Calculated results with some random noise added

| Crystal | Case | Functional | Remark | Result |
|---|---|---|---|---|
| wurtzite GaN | complex of the F interstitial and substitutional Ca on the Ga site at nearest-neighbour separation | approximate HSE06 | Ca_Ga–F_i(+1) can rearrange into a lower defect; Ca_Ga–F_i(0) can rearrange into a lower defect; Ca_Ga–F_i can rearrange into a lower defect | transition level for +1/0 relative to the VBM 0.02 eV |
| monoclinic HfO2 | single Sr atom replacing Hf adjacent to the Ti-on-Hf substitution | approximate HSE06 | the host may rearrange around Sr_Hf–Ti_Hf(+1); a lower state of Sr_Hf–Ti_Hf(+1) may be missing; the host may rearrange around Sr_Hf–Ti_Hf(0) | ε(+1/0) above the valence band maximum 0.92 eV |